Surrogate-model predictions

ML-predicted r2SCAN+rVV10 run on Immm K2PtS2(001) deposited on R-3 SbI3(10-11) finished: separation work = 0.3 J/m2
ML-predicted r2SCAN+rVV10 run on Pbcn Mo2C(010) on R-3m KLaTe2(10-11) (remark: this method failed a lab check: work of separation) finished: separation work = 1.5 J/m2
ML-predicted r2SCAN+rVV10 run on I4/mmm TaNi2(001) deposited on I4/mmm Y2BiO2(001) finished: separation work = 2.9 J/m2
ML-predicted r2SCAN+rVV10 run on Im-3m Na(110) deposited on Ia-3 Mg3P2(110) (remark: this method failed a lab check: work of separation) finished: separation work = 0.7 J/m2
ML-predicted r2SCAN+rVV10 run on Pnnm NiSb2(110) deposited on Pnma PtGe(001) finished: separation work = 1.9 J/m2
ML-predicted r2SCAN+rVV10 run on P63/mmc C(0001) on P63/mmc AuSn(0001) finished: separation work = 0.4 J/m2
ML-predicted r2SCAN+rVV10 run on R32 Ni3S2(21-31) deposited on P4/mmm TiAlN2(001) [rock salt (100)] finished: separation work = 1.7 J/m2
ML-predicted r2SCAN+rVV10 run on P-3m1 Sc2C(01-11) deposited on R-3m NaTmS2(10-14) (remark: this method failed a lab check: work of separation) finished: separation work = 1.2 J/m2
ML-predicted r2SCAN+rVV10 run on C2/c BiVO4(010) on Pm-3m Ca3BiN(100) finished: separation work = 1.8 J/m2
ML-predicted r2SCAN+rVV10 run on R-3m Ge4As2Te7(0001) deposited on P41212 SiO2(001) finished: separation work = 0.6 J/m2
ML-predicted r2SCAN+rVV10 run on Pnma TiSi(210) deposited on P42/mnm TaO2(100) finished: separation work = 1.6 J/m2
ML-predicted r2SCAN+rVV10 run on Fm-3m YH2(111) deposited on P63/mmc BN(0001) (remark: this method failed a lab check: work of separation) finished: separation work = 0.3 J/m2
ML-predicted r2SCAN+rVV10 run on P4/mmm Ba2Nb5O9(001) on Pa-3 PdSb2(100) finished: separation work = 1.1 J/m2
ML-predicted r2SCAN+rVV10 run on R-3c NaNO3(0001) on R-3 CaSnF6(01-12) finished: separation work = 0.5 J/m2
ML-predicted r2SCAN+rVV10 run on Pm-3m CoGa(110) deposited on I4/mcm V5Si3(110) finished: separation work = 4.1 J/m2
ML-predicted r2SCAN+rVV10 run on Pm-3m YbHg(110) deposited on Fm-3m CdF2(110) (remark: this method failed a lab check: work of separation) finished: separation work = 2.2 J/m2